# Predictions of a model fitted to DFT for known or invented materials

Al$_{2}$O$_{3}$-HfO$_{2}$-TiO$_{2}$ glass (molar ratio 43.9:46:10.1); ML-r²SCAN+rVV10 (remark: a learned potential made the glass); Young's modulus: 153 GPa
O12 Sn1 V4 (space group #115); ML-hybrid DFT (HSE06); ion-clamped dielectric constant: 4.29
monolayer MoSi$_{2}$N$_{4}$ supported on Ta$_{2}$Se; ML-r²SCAN+rVV10 with HSE06 band edges (remark: this method failed a lab check); n-type Schottky barrier height: 0.29 eV
Bi2 Na13(131) surface (space group #2); ML-DFT (r2SCAN); electron work function: 2.77 eV
Al1 Ga2 Mn4 N3 Ti2 (space group #160); ML-DFT (r2SCAN); shear modulus G: 93 GPa
Fr3MnF5 (space group I4/mcm), neutral F vacancy, F-rich; ML-r²SCAN+U; defect formation energy: 5.73 eV
Co2 Ga1 Mo1 (space group #123); ML-DFT (r2SCAN); intraband plasma frequency: 4.46 eV
amorphous W42Te36Pb22 oxide; ML-r²SCAN with HSE06's shift (remark: a learned potential made the glass; this method failed a lab check); estimated optical gap E$_{opt}$ from Tauc extrapolation: 3.79 eV
magnesium boronitride (space group #194), Zn$_\text{Mg}$ center; ML-hybrid DFT (HSE06) (remark: further charges may be stable); (+1/0) thermodynamic transition level above the valence band edge: 0.15 eV
Se6 Sr2 Th1 Tl3 (space group #12); ML-hybrid DFT (HSE06); estimated E$_{g}$: 2.28 eV
LiGe (space group P63/mmc), (10-10) surface; ML-RPBE; RPBE-calculated carbon adsorption energy ΔE_C*: 3.82 eV
crystalline Zr$_{3}$NbN$_{4}$/HfSiO$_{4}$, with 2 O/nm² at the interface; ML-DFT (r2SCAN) (remark: a learned potential made the glass); unrelaxed work of separation: 2.78 J/m^2
H1 Rb3 S2 (space group #14), S$_\text{H}$ center; ML-hybrid DFT (HSE06) (remark: further charges may be stable); (0/-1) thermodynamic transition level above the valence band edge: 1.42 eV
HfZrBr8 (space group C2); ML-DFT (r2SCAN); bulk modulus B: 8.4 GPa
amorphous SiO2/HfO2 with an oxide layer of 50% Ce and 50% W; ML-DFT (r2SCAN) (remark: a learned potential made the glass; this method failed a lab check; the HfO2 is largely crystalline); threshold voltage shift: -0.474 V
Fm-3m LiF(100) on Fd-3m C(110); ML-r²SCAN+rVV10 with HSE06 band edges; hole barrier from the film into the substrate: -2.62 eV
β-Ga2O3/β-Al1.25Ga0.75O3 on β-In0.5Sc1.5O3(010); an ML model of a dielectric-dependent hybrid + SOC (remark: this method failed a lab check); electron barrier from the first layer into the second layer: 1.28 eV
carbon (space group #194), dilute Te$_\text{C}$ center; ML-r²SCAN+rVV10; enthalpy of dissolution of the solute from its elemental form: 5.02 eV
Au (space group I41/amd), dilute Hf solute; ML-DFT (r2SCAN); enthalpy of dissolution of the solute from its elemental form: -1.76 eV
N3 Ni1 Y1 (space group #185); ML-hybrid DFT (HSE06); estimated E$_{g}$: 0.75 eV
fcc Au(100)/cubic Rb$_{2}$SnCl$_{6}$(100) interface; ML-r²SCAN+rVV10 with HSE06 band edges (remark: this method failed a lab check); n-type Schottky barrier height: 1.14 eV
Ba3 N2 O12 Si6(0001) surface (space group #147); ML-DFT (r2SCAN); ionization potential: 4.42 eV
Pt3Sn5Al (space group C2/m); ML-DFT (r2SCAN); electrical resistivity at 300 K: 26.2 μΩ cm
non-crystalline Ti$_{78}$B$_{13}$Si$_{9}$; ML-DFT (r2SCAN) (remark: a learned potential made the glass); formation energy per atom: -0.20 eV per atom
GeO$_{2}$/B$_{2}$O$_{3}$-doped SiO$_{2}$ glass (11.6 mol% GeO$_{2}$ and 5.3 mol% B$_{2}$O$_{3}$); ML-r²SCAN with HSE06's shift (remark: a learned potential made the glass; this method failed a lab check); estimated optical gap E$_{opt}$ from Tauc extrapolation: 6.62 eV
La1 Ni1 S1 Se1 Sr1 Te1 (space group #62); ML-r²SCAN+rVV10; hole effective mass: 2.40 m_0
SiGe–B$_{0.9}$Be$_{0.1}$O$_{1.45}$ interface; ML-r²SCAN with hybrid band edges (remark: a learned potential made the glass; this method failed a lab check); conduction band offset (CBO, the insulator relative to the semiconductor): 4.12 eV
Li2 Mg1 O2 (space group #73); ML-r²SCANh (remark: without LO-TO splitting); highest phonon wavenumber at q = 0 (without LO–TO splitting): 690 cm^-1
cubic SrMnO$_{3}$(111) on a rhombohedral BaTiF$_{6}$(01$\bar{1}$2) substrate, lattice match 2; ML-r²SCAN+rVV10 with HSE06 band edges; hole barrier from the film into the substrate: 3.77 eV
YRh$_{2}$–Si(111) interface; ML-r²SCAN with HSE06 band edges (remark: this method failed a lab check); n-type Schottky barrier height: 0.53 eV
Al1 N5 Si3 (space group #56), H$_\text{i}$ center; ML-hybrid DFT (HSE06) (remark: further charges may be stable); (+1/0) thermodynamic transition level above the valence band edge: 3.18 eV
R-3m Sr3P2O8(0001) on Fm-3m ZrO2(111); ML-r²SCAN+rVV10 (remark: this method failed a lab check); work of separation: 0.38 J/m^2